Approximate values from a learned model (not calculations)

ML-r²SCAN gives a neutral Mg vacancy in MgTa2O6 [Pbcn] (Mg-rich) a Δμ_tot of 0.0 μB.
ML-r²SCAN gives a neutral O-site vacancy in Sc3TaO7 [C2221, No. 20] (O-rich) a Δμ_tot of 0.0 μB.
ML-r2SCAN+rVV10 predicts that a neutral N vacancy in C12H8CdN8Se2 [P-1] (N-rich) has a Δμ_tot of 1.0 μB.
ML-r²SCAN predicts that a neutral In-site vacancy in InGe [Pnma, No. 62] (In-rich) has a Δμ_tot of 0.0 μB.
ML-r²SCAN predicts that a neutral S-site vacancy in wurtzite-stannite Cu2CdSiS4 (S-rich) has a Δμ_tot of 0.0 μB.
ML-r²SCAN predicts that a neutral F-site vacancy in SrCu(CO3)F2 [Pbcm, No. 57] (F-rich) has a Δμ_tot of 0.8 μB.
ML-r2SCAN+rVV10 predicts that a neutral O-site vacancy in Zn2TeO [I-42d, No. 122] (O-rich) has a Δμ_tot of 0.0 μB.
ML-r2SCAN+U+rVV10 gives a neutral Hg-site vacancy in HgNpVI6 [P312, No. 149] (Hg-rich) a Δμ_tot of -0.8 μB.
ML-r²SCAN gives a neutral Rh-site vacancy in Ta4Cu6Ge2Rh2C [Cmc21, No. 36] (Rh-rich) a Δμ_tot of 0.0 μB.
ML-r²SCAN predicts that a neutral Ga-site vacancy in Pd5Ga3 [Pbam, No. 55] (Ga-rich) has a Δμ_tot of 0.0 μB.
ML-r²SCAN gives a neutral S-site vacancy in ZnTeS3 [P42/mnm, No. 136] (S-rich) a Δμ_tot of 0.0 μB.
ML-r²SCAN gives a neutral Rh-site vacancy in CaRh2P [Cmcm, No. 63] (Rh-rich) a Δμ_tot of 0.0 μB.